Estimates for ideal, clean interfaces

According to ML-predicted r²SCAN+rVV10, the zircon-type zirconium silicate (100)–barium(110) interface (remark: this method failed a lab check: a work of adhesion's change between two substrates) has a work of separation of 0.99 J/m².